ML-r2SCAN+U gives K2NiRh2O6 [R3] a bulk modulus of 87 GPa.

ML-r2SCAN predicts that KTiHCr$_2$O$_8$ [P2/c] has a bulk modulus of 34.7 GPa.